{"formula": "Al(110)/HfS2 monolayer contact", "xc": "ML-r²SCAN+rVV10", "unrelaxed work of separation W_sep [J/m2]": 0.7}
{"formula": "ZrSiTe/PtTe2 monolayer contact", "xc": "ML-r²SCAN+rVV10", "unrelaxed work of separation W_sep [J/m2]": 0.3}
{"formula": "NiAl(110)/MoSi2N4 monolayer contact", "xc": "ML-r²SCAN+rVV10", "unrelaxed work of separation W_sep [J/m2]": 0.3}
{"formula": "Zn(10-10)/arsenene monolayer contact", "xc": "ML-r²SCAN+rVV10", "unrelaxed work of separation W_sep [J/m2]": 0.4}
{"formula": "AuIn2(111)/MoSi2N4 monolayer contact", "xc": "ML-r²SCAN+rVV10", "unrelaxed work of separation W_sep [J/m2]": 0.3}
{"formula": "As(01-12)/PdS2 monolayer contact", "xc": "ML-r²SCAN+rVV10", "unrelaxed work of separation W_sep [J/m2]": 0.3}
{"formula": "monolayer MoSSe (S side down) on Ru(11-20)", "xc": "ML-r²SCAN+rVV10", "unrelaxed work of separation W_sep [J/m2]": 2.3}
{"formula": "monolayer PtTe2 on graphite", "xc": "ML-r²SCAN+rVV10", "unrelaxed work of separation W_sep [J/m2]": 0.3}
{"formula": "Cu3Au(111)/BiOBr monolayer contact", "xc": "ML-r²SCAN+rVV10", "unrelaxed work of separation W_sep [J/m2]": 0.4}
{"formula": "PtTe/MoTe2 monolayer contact", "xc": "ML-r²SCAN+rVV10", "unrelaxed work of separation W_sep [J/m2]": 0.3}
{"formula": "Pd(100)/GeSe monolayer contact", "xc": "ML-r²SCAN+rVV10", "unrelaxed work of separation W_sep [J/m2]": 2.9}
{"formula": "monolayer ZrNCl on Ti(10-10)", "xc": "ML-r²SCAN+rVV10", "unrelaxed work of separation W_sep [J/m2]": 1.4}